Output of a DFT surrogate for possibly hypothetical materials

ML-DFT-r2SCAN run on S dissolved in Au at 650 K finished: free energy of segregation to grain boundaries = -0.66 eV
ML-DFT-r2SCAN run on Re dissolved in Cu at 700 K finished: free energy of segregation to grain boundaries = -0.26 eV